Estimates, from a fitted model

For each compound: ML-estimated Debye temperature θ_D [K]; ML-estimated thermal conductivity [W/m·K]
LiRhSb2 is 257 12.6
Zn3PbB2O8 is 371 2.84
LaSr0.2Ba0.8NiO4 is 358 3.07
ZrV is 213 15.0
AuGe2 is 238 18.4
KAlS2 is 262 2.34
Zn2CuPbS4 is 266 1.47
NaHoTe2 is 192 1.73
Ag3P is 203 26.3
TaPt0.3Pd0.7Te5 is 166 14.5
Mg2Sb is 261 5.2
Sr2MnCu2P2O2 is 299 2.29
chalcopyrite MnSnAs2 is 233 5.6
Hf0.71Ta0.29 is 149 14.2
Zr5Ga2.86Ru0.14 [P63/mcm, No. 193] is 329 4.96
HfSiNi2 is 353 10.8
SmSbPt is 254 2.59
Y0.03In11.97O is 124 20.0
Sr6CaRu6O19 is 417 4.27
YRe2NiC is 309 13.9
BaCrNiAs2 is 271 9.1
La3TiMn5 is 220 1.91
CdFeNi [P63/mmc] is 269 28.6
Ba2Yb2Ti2Cu2S11 is 281 0.90
LaNiCN is 390 11.4
PrTiNb is 200 8.4
Ce3In6Sb12Ru4 is 226 3.15
Ta3Pd is 267 9.2
CaTlAs is 194 1.40
Ba2Zr4O is 198 1.33
TmZnPd is 227 24.4
Ba2CoSi3 is 268 3.48